Rough figures, taken from calculations and perturbed at random

Within approximate HSE06 hybrid DFT, vanadium hopping between interstitial positions in 4H-SiC (doubly positive, unpaired electrons: 3) is found to have a migration barrier (within the (0 0 1) plane) of 3.63 eV.
The Fe–vacancy pair moving on the Al sublattice in corundum Al2O3 (triply negative, unpaired electrons: 5) was studied in approximate r2SCAN meta-GGA (remark: 1 of the search's elastic bands or relaxations gave no result, which could hide a lower path), where its migration barrier (in all three dimensions) equals 2.08 eV.
Within approximate HSE06 hybrid DFT, H migration by the interstitial mechanism in CaF2 in Fm-3m (fluorite-type, charge +1) is found to have a migration barrier (in all three dimensions) of 1.12 eV.
Hf hopping between interstitial positions in bixbyite Sc2O3 (net charge +4) was studied in approximate r2SCAN meta-GGA (remark: In r2SCAN another form that isn't compact lies up to 0.1 eV below the one that the barrier counts from), where its migration barrier (in all three dimensions) equals 2.89 eV.
La hopping between interstitial positions in zinc-blende ZnSe (triply positive) was studied in approximate HSE06 hybrid DFT, where its migration barrier (in all three dimensions) equals 0.38 eV.
C hopping between interstitial positions in zinc-blende ZnTe (doubly negative) was studied in approximate HSE06 hybrid DFT, where its migration barrier (in all three dimensions) equals 1.28 eV.
C hopping between interstitial positions in orthorhombic YF3 (doubly negative, unpaired electrons: 2) was studied in approximate r2SCAN meta-GGA, where its migration barrier (along [0 0 1]) equals 1.26 eV.
Cd migration by the vacancy mechanism in ZnS in F-43m (zinc-blende, on Zn's site, paired with a vacancy of Zn, charge -2) was studied in approximate r2SCAN meta-GGA, where its migration barrier (in all three dimensions) equals 1.61 eV.